ML estimates for materials that may not exist (not first-principles results)

Task: estimate the ML-r²SCAN+U result for NaV3(PtO4)2(OH)6 (space group R-3m, No. 166).
Answer: hydrostatic bulk modulus 44 GPa

Task: estimate the ML-r²SCAN result for Zr3Al (space group Pm-3m).
Answer: hydrostatic bulk modulus 104 GPa

Task: estimate the ML-r²SCAN result for WGe2Zn3 (space group Cmmm, No. 65).
Answer: hydrostatic bulk modulus 120 GPa

Q: What does ML-r²SCAN give for KFe2Li2 (space group I4/mmm)?
A: The hydrostatic bulk modulus is 21 GPa.

Task: estimate the ML-r²SCAN result for Ba3Mg3Al4Pd14 (space group Amm2, No. 38).
Answer: hydrostatic bulk modulus 88 GPa

Task: estimate the ML-r²SCAN result for Rb2MgH4 (space group Pnma, No. 62).
Answer: hydrostatic bulk modulus 14 GPa

Task: estimate the ML-r²SCAN result for Ca2MgAu4La3 (space group P-3m1, No. 164).
Answer: hydrostatic bulk modulus 51 GPa

Task: estimate the ML-r²SCAN result for Rh3S4 (space group C2/m).
Answer: hydrostatic bulk modulus 136 GPa

Q: What does ML-r²SCAN give for Zr5Ge4 (space group R3, No. 146)?
A: The hydrostatic bulk modulus is 126 GPa.

Q: What does ML-r²SCAN give for Na8LiPu2PaS11 (space group Pm, No. 6)?
A: The hydrostatic bulk modulus is 38 GPa.

Q: What does ML-r²SCAN+rVV10 give for CsMo3Te3 (space group P6_3/m, No. 176)?
A: The hydrostatic bulk modulus is 26 GPa.

Q: What does ML-r²SCAN+rVV10 give for cesium magnesium fluoride (space group P6_122, No. 178)?
A: The hydrostatic bulk modulus is 51 GPa.

Q: What does ML-r²SCAN give for Sr6Ag2Ir4Au3 (space group I4/mmm, No. 139)?
A: The hydrostatic bulk modulus is 59 GPa.

Q: What does ML-r²SCAN give for Ni2Pd3Al (space group P63/mmc)?
A: The hydrostatic bulk modulus is 179 GPa.

Q: What does ML-r²SCAN give for SrIrAu2 (space group Cmcm)?
A: The hydrostatic bulk modulus is 92 GPa.

Q: What does ML-r²SCAN give for MnIr5 (space group Cm, No. 8)?
A: The hydrostatic bulk modulus is 300 GPa.

Task: estimate the ML-r²SCAN result for Hf6CoP2 (space group P-62m).
Answer: hydrostatic bulk modulus 154 GPa

Task: estimate the ML-r²SCAN result for Hf2Ge (space group Pnma, No. 62).
Answer: hydrostatic bulk modulus 132 GPa

Task: estimate the ML-r²SCAN result for Zn12Cr2InGa6 (space group R32, No. 155).
Answer: hydrostatic bulk modulus 76 GPa

Q: What does ML-r²SCAN give for Au2Ni (space group Fd-3m)?
A: The hydrostatic bulk modulus is 155 GPa.

Task: estimate the ML-r²SCAN result for La3Sb2 (space group R-3).
Answer: hydrostatic bulk modulus 49 GPa

Q: What does ML-r²SCAN give for NbVSi2In2 (space group P4mm, No. 99)?
A: The hydrostatic bulk modulus is 107 GPa.

Task: estimate the ML-r²SCAN result for La5Pd2Bi (space group I4/mcm, No. 140).
Answer: hydrostatic bulk modulus 47 GPa

Q: What does ML-r²SCAN give for WMo2Cr3 (space group Cmmm)?
A: The hydrostatic bulk modulus is 260 GPa.

Task: estimate the ML-r²SCAN+rVV10 result for TlTbP2Se6 (space group P2_1, No. 4).
Answer: hydrostatic bulk modulus 28 GPa

Q: What does ML-r²SCAN give for Nb5Zn2Sn (space group I4/mmm, No. 139)?
A: The hydrostatic bulk modulus is 159 GPa.

Q: What does ML-r²SCAN give for Co8RuS8 (space group Fm-3m)?
A: The hydrostatic bulk modulus is 122 GPa.

Q: What does ML-r²SCAN give for PtMn6SnN2 (space group P4/mmm, No. 123)?
A: The hydrostatic bulk modulus is 119 GPa.

Q: What does ML-r²SCAN+U give for Pt2NbV3(AsN4)6 (space group P1, No. 1)?
A: The hydrostatic bulk modulus is 78 GPa.

Task: estimate the ML-r²SCAN result for Zr3Rh2Ga4 (space group C2/m, No. 12).
Answer: hydrostatic bulk modulus 139 GPa

Q: What does ML-r²SCAN+rVV10 give for BeGeSe (space group Pmn2_1, No. 31)?
A: The hydrostatic bulk modulus is 71 GPa.

Task: estimate the ML-r²SCAN+rVV10 result for CaCd2Sb2 (space group P-3m1, No. 164).
Answer: hydrostatic bulk modulus 46 GPa